Calculated results with some random noise added

The Cl_C-Ga_Si complex in 4H-SiC was studied in approximate HSE06, where its transition level below conduction band (+2/+1) equals 1.4 eV.
Within approximate HSE06, La at a site normally held by Hf adjacent to Lu substituting for Hf in monoclinic HfO2 (P21/c) (remark: the host may rearrange around La_Hf–Lu_Hf(+1); the host may rearrange around La_Hf–Lu_Hf(0)) is found to have a thermodynamic +1/0 level above the valence band of 0.58 eV.
Within approximate HSE06, a complex of aluminum substituting for silicon and a sulfur atom occupying an oxygen site in α-quartz SiO2 is found to have a E(0/-1) − E_VBM of 2.48 eV.
A nearest-neighbor pair of a Hf_Al substitution and fluorine on the oxygen site in theta-Al2O3 was studied in approximate HSE06, where its binding energy (positive if they attract) (Fermi level at the valence band's top) equals -1.27 eV.